These calculated values have been blurred a little, so none is exact

| Compound | Space group | System | Functional | Remark | Result |
|---|---|---|---|---|---|
| baddeleyite (zirconia) | - | complex formed by a Nb dopant on a Zr site and a Ga dopant on a Zr site (Nb$_{\mathrm{Zr}}$–Ga$_{\mathrm{Zr}}$) | approximate HSE06 | - | transition level below conduction band (0/-1) 1.51 eV |
| bixbyite In2O3 | Ia-3 | F on O's site next to Zn on In's site | approximate HSE06 | - | binding energy (positive if they attract) (between neutral defects) 2.32 eV |
| tetragonal SrTiO3 | I4/mcm | Al on Ti's site next to a vacancy of O | approximate HSE06 | sensitive to the host's soft mode; the perfect host can distort, which the reference lacks | binding energy (positive if they attract) (between neutral defects) 3.15 eV |
| zincblende cadmium telluride | F-43m | H interstitial migration, +1 charge state | approximate r2SCAN | - | migration barrier (in all three dimensions) 0.09 eV |
| α-alumina | R-3c | complex formed by a Hf dopant on an Al site and a C dopant on an Al site (Hf$_{\mathrm{Al}}$–C$_{\mathrm{Al}}$) | approximate HSE06 | C_Al–Hf_Al(-3) has rearranged away from the named sites; the host may rearrange around C_Al–Hf_Al(-3); C_Al–Hf_Al(-4) can rearrange into a lower defect; C_Al–Hf_Al(-4) has rearranged away from the named sites; the host may rearrange around C_Al–Hf_Al(-4); C_Al–Hf_Al(-4) may not be converged | transition level above valence band (-3/-4) 6.34 eV |
| monoclinic hafnium oxide | P2$_{1}$/c | complex formed by a Lu dopant on a Hf site and an In dopant on a Hf site (Lu$_{\mathrm{Hf}}$–In$_{\mathrm{Hf}}$) | approximate HSE06 | the host may rearrange around In_Hf–Lu_Hf(0) | transition level above valence band (0/-2) 1.02 eV |
| alpha-quartz SiO2 | P3221 | N on O's site next to interstitial Cu | approximate HSE06 | the host may rearrange around N_O–Cu_i(-2); the host may rearrange around Cu_i(-1) | binding energy (positive if they attract) (Fermi level at the conduction band's bottom) 0.48 eV |
| 4H-SiC | P63mc | Be on Si's site next to Be on Si's site | approximate HSE06 | Be_Si–Be_Si can rearrange into a lower defect | binding energy (positive if they attract) (Be_Si(-2) + Be_Si(-1) → Be_Si–Be_Si(-3)) -0.48 eV |
| zincblende boron nitride | F-43m | diffusion of B-site Mg via B vacancies, -4 charge state | approximate r2SCAN | The guest and the vacancy have formal charges of one sign, so they may repel, and be kept together only by the definition | migration barrier (in all three dimensions) 3.28 eV |
| wurtzite aluminum nitride | P6$_{3}$mc | complex formed by a Zr dopant on an Al site and a Mg dopant on an Al site (Zr$_{\mathrm{Al}}$–Mg$_{\mathrm{Al}}$) | approximate HSE06 | - | binding energy (positive if they attract) (Mg_Al(0) + Zr_Al(+1) → Mg_Al–Zr_Al(+1)) 0.15 eV |
| monoclinic ordered Hf$_{0.5}$Zr$_{0.5}$O$_{2}$ | Pc | complex formed by the H interstitial and a W dopant on a Hf site (H$_{\mathrm{i}}$–W$_{\mathrm{Hf}}$), an ordered alloy | approximate HSE06 | - | transition level above valence band (+3/+2) 3.02 eV |
| cubic carbon (C) | Fd-3m | complex formed by substitutional Sn and substitutional S (Sn$_{\mathrm{C}}$–S$_{\mathrm{C}}$) | approximate HSE06 | - | binding energy (positive if they attract) (S_C(+2) + Sn_C(0) → S_C–Sn_C(+2)) -1.33 eV |
| monoclinic IGZO (InGaZnO$_{4}$) | P2/m | complex formed by an In vacancy and a N dopant on an O site (V$_{\mathrm{In}}$–N$_{\mathrm{O}}$), an ordered alloy | approximate HSE06 | the host may rearrange around v_In(0) | binding energy (positive if they attract) (N_O(0) + v_In(0) → N_O–v_In(0)) 2.76 eV |
| zircon-type hafnium silicate | I4$_{1}$/amd | Fe interstitial migration, +3 charge state, unpaired electrons: 5 | approximate r2SCAN | - | migration barrier (along [0 0 1]) 0.12 eV |
| zincblende gallium arsenide | F-43m | diffusion of As-site S via As vacancies, +2 charge state | approximate r2SCAN | The guest and the vacancy have formal charges of one sign, so they may repel, and be kept together only by the definition | migration barrier (in all three dimensions) 2.2 eV |
| zincblende Si$_{0.5}$Ge$_{0.5}$ | - | complex formed by a Si vacancy and a C dopant on a Si site (V$_{\mathrm{Si}}$–C$_{\mathrm{Si}}$), an ordered alloy | approximate HSE06 | C_Si–v_Si can rearrange into a lower defect; C_Si(0) can rearrange into a lower defect | binding energy (positive if they attract) (Fermi level at mid-gap) 0.21 eV |